ML estimates:

When the AlSb0.3125As0.6875/In0.3125Al0.6875As0.125P0.875 heterojunction, strained to GaAs (001) is calculated with ML-HSE06 + SOC (remark: this method failed a lab check), the conduction band offset of In0.3125Al0.6875As0.125P0.875 with respect to AlAs0.6875Sb0.3125 is 0.0 eV. We ran ML-HSE06 + SOC on GaAs0.25Sb0.75/InAs0.25P0.75 on GaAs(110) (remark: this method failed a lab check) and found that its conduction band offset of InAs0.25P0.75 with respect to GaAs0.25Sb0.75 is -0.2 eV. When the InP0.8125As0.1875/Al0.75Ga0.25As0.375Sb0.625 heterojunction, strained to GaP0.1875Sb0.8125 (001) is calculated with ML-HSE06 + SOC (remark: this method failed a lab check), the conduction band offset of Al0.75Ga0.25As0.375Sb0.625 with respect to InAs0.1875P0.8125 is 0.9 eV. When CdTe/Hg0.375Cd0.625S0.25Te0.75 on InAs(110) is calculated with ML-HSE06 + SOC (remark: this method failed a lab check), the conduction band offset of Hg0.375Cd0.625S0.25Te0.75 with respect to CdTe is -0.7 eV. When the AlSb/Ga0.4375Al0.5625Sb heterojunction, strained to Al0.3125Ga0.6875Sb (001) is calculated with ML-HSE06 + SOC (remark: this method failed a lab check), the conduction band offset of Al0.5625Ga0.4375Sb with respect to AlSb is 0.0 eV. When the Ga0.5625In0.4375P/GaP0.875As0.125 heterojunction, strained to Si (001) is calculated with ML-HSE06 + SOC (remark: this method failed a lab check), the conduction band offset of GaAs0.125P0.875 with respect to In0.4375Ga0.5625P is 0.1 eV. When the In0.125Al0.75Ga0.125N/Ga0.5Al0.5N heterojunction, strained to Al0.625Ga0.375N (10−10) is calculated with ML-HSE06 + SOC (remark: this method failed a lab check), the conduction band offset of Al0.5Ga0.5N with respect to In0.125Al0.75Ga0.125N is 0.2 eV. We ran ML-HSE06 + SOC on the Ge/Sn0.0625Si0.9375 heterojunction, strained to GaAs (110) (remark: this method failed a lab check) and found that its conduction band offset of Si0.9375Sn0.0625 with respect to Ge is -0.4 eV. When ZnS0.25Se0.5625Te0.1875/Ge0.875Sn0.125 on ZnS0.875Se0.125(001) is calculated with ML-HSE06 + SOC (remark: this method failed a lab check), the conduction band offset of Ge0.875Sn0.125 with respect to ZnS0.25Se0.5625Te0.1875 is -0.5 eV. We ran ML-HSE06 + SOC on the InAs/Cd0.8125Zn0.1875Se heterojunction, strained to InAs (001) (remark: this method failed a lab check) and found that its conduction band offset of Zn0.1875Cd0.8125Se with respect to InAs is 0.4 eV. We ran ML-HSE06 + SOC on the Ge0.8125Si0.1875/Ge0.21875Si0.78125 heterojunction, strained to In0.375Ga0.625As (001) (remark: this method failed a lab check) and found that its conduction band offset of Si0.78125Ge0.21875 with respect to Si0.1875Ge0.8125 is -0.5 eV. When the In0.125Al0.4375Ga0.4375P0.875Sb0.125/Ge0.75Si0.25 heterojunction, strained to Ge (110) is calculated with ML-HSE06 + SOC (remark: this method failed a lab check), the conduction band offset of Si0.25Ge0.75 with respect to In0.125Al0.4375Ga0.4375P0.875Sb0.125 is -0.2 eV. When InAs0.4375P0.5625/In0.5Al0.5P0.5Sb0.5 on InAs0.1875P0.8125(001) is calculated with ML-HSE06 + SOC (remark: this method failed a lab check), the conduction band offset of In0.5Al0.5P0.5Sb0.5 with respect to InAs0.4375P0.5625 is 0.9 eV. When the Ga0.5Al0.5Sb/In0.5Al0.5As0.625Sb0.375 heterojunction, strained to GaSb (001) is calculated with ML-HSE06 + SOC (remark: this method failed a lab check), the conduction band offset of In0.5Al0.5As0.625Sb0.375 with respect to Al0.5Ga0.5Sb is -0.6 eV. When the ZnSe/Al0.75Ga0.25As0.6875Sb0.3125 heterojunction, strained to AlAs (001) is calculated with ML-HSE06 + SOC (remark: this method failed a lab check), the conduction band offset of Al0.75Ga0.25As0.6875Sb0.3125 with respect to ZnSe is 0.2 eV. We ran ML-HSE06 + SOC on the Mg0.25Cd0.75S/AlAs heterojunction, strained to Ge (001) (remark: this method failed a lab check) and found that its conduction band offset of AlAs with respect to Cd0.75Mg0.25S is 0.6 eV. When the Hg0.6875Zn0.1875Mg0.125S0.0625Te0.9375/MgTe heterojunction, strained to GaSb (001) is calculated with ML-HSE06 + SOC (remark: this method failed a lab check), the conduction band offset of MgTe with respect to Hg0.6875Zn0.1875Mg0.125S0.0625Te0.9375 is 1.5 eV. We ran ML-HSE06 + SOC on the ZnSe0.5625S0.4375/Ga0.9375In0.0625As heterojunction, strained to GaAs (001) (remark: this method failed a lab check) and found that its conduction band offset of In0.0625Ga0.9375As with respect to ZnS0.4375Se0.5625 is -0.2 eV. We ran ML-HSE06 + SOC on the Hg0.5Zn0.125Mg0.375S0.375Se0.5Te0.125/Al0.5625Ga0.4375As0.5Sb0.5 heterojunction, strained to InP (001) (remark: this method failed a lab check) and found that its conduction band offset of Al0.5625Ga0.4375As0.5Sb0.5 with respect to Hg0.5Zn0.125Mg0.375S0.375Se0.5Te0.125 is 1.2 eV. We ran ML-HSE06 + SOC on the GaAs/Ga0.125In0.875P heterojunction, strained to In0.875Ga0.125P (110) (remark: this method failed a lab check) and found that its conduction band offset of In0.875Ga0.125P with respect to GaAs is 0.2 eV. When Al0.5Ga0.5As0.875P0.125/In0.5Al0.5As0.875P0.125 on InP(001) is calculated with ML-HSE06 + SOC (remark: this method failed a lab check), the conduction band offset of In0.5Al0.5As0.875P0.125 with respect to Al0.5Ga0.5As0.875P0.125 is -0.1 eV. We ran ML-HSE06 + SOC on In0.4375Ga0.5625As/Al0.6875Ga0.3125As0.8125Sb0.1875 on In0.875Al0.125As(001) (remark: this method failed a lab check) and found that its conduction band offset of Al0.6875Ga0.3125As0.8125Sb0.1875 with respect to In0.4375Ga0.5625As is 0.8 eV. We ran ML-HSE06 + SOC on the CdTe/Cd0.9375Zn0.0625Te heterojunction, strained to CdTe (001) (remark: this method failed a lab check) and found that its conduction band offset of Zn0.0625Cd0.9375Te with respect to CdTe is 0.0 eV. We ran ML-HSE06 + SOC on the In0.375Al0.625As0.4375Sb0.5625/AlSb0.25As0.75 heterojunction, strained to GaSb (001) (remark: this method failed a lab check) and found that its conduction band offset of AlAs0.75Sb0.25 with respect to In0.375Al0.625As0.4375Sb0.5625 is -0.2 eV. We ran ML-HSE06 + SOC on the Ge0.90625Si0.09375/MgSe0.3125S0.6875 heterojunction, strained to GaSb (110) (remark: this method failed a lab check) and found that its conduction band offset of MgS0.6875Se0.3125 with respect to Si0.09375Ge0.90625 is 1.0 eV. We ran ML-HSE06 + SOC on the AlN/Al0.8125In0.1875N heterojunction, strained to In0.0625Ga0.9375N (0001) (remark: this method failed a lab check) and found that its conduction band offset of In0.1875Al0.8125N with respect to AlN is -1.0 eV. We ran ML-HSE06 + SOC on the GaSb/Al0.25Ga0.75As0.0625Sb0.9375 heterojunction, strained to GaSb (001) (remark: this method failed a lab check) and found that its conduction band offset of Al0.25Ga0.75As0.0625Sb0.9375 with respect to GaSb is 0.1 eV. When the In0.0625Al0.125Ga0.8125As/ZnSe heterojunction, strained to InAs (001) is calculated with ML-HSE06 + SOC (remark: this method failed a lab check), the conduction band offset of ZnSe with respect to In0.0625Al0.125Ga0.8125As is 0.4 eV. When the Ge0.625Si0.375/Ga0.4375In0.5625As heterojunction, strained to InP (001) is calculated with ML-HSE06 + SOC (remark: this method failed a lab check), the conduction band offset of In0.5625Ga0.4375As with respect to Si0.375Ge0.625 is -0.1 eV. We ran ML-HSE06 + SOC on the Ga0.125In0.875As/AlSb0.3125As0.6875 heterojunction, strained to In0.5Ga0.5As (001) (remark: this method failed a lab check) and found that its conduction band offset of AlAs0.6875Sb0.3125 with respect to In0.875Ga0.125As is 0.9 eV. We ran ML-HSE06 + SOC on the Ga0.375In0.625Sb/In0.125Ga0.875As0.25Sb0.75 heterojunction, strained to In0.625Ga0.375Sb (001) (remark: this method failed a lab check) and found that its conduction band offset of In0.125Ga0.875As0.25Sb0.75 with respect to In0.625Ga0.375Sb is -0.2 eV. We ran ML-HSE06 + SOC on Hg0.1875Zn0.75Cd0.0625Te/In0.125Al0.625Ga0.25Sb on In0.125Al0.875Sb(001) (remark: this method failed a lab check) and found that its conduction band offset of In0.125Al0.625Ga0.25Sb with respect to Hg0.1875Zn0.75Cd0.0625Te is 0.3 eV.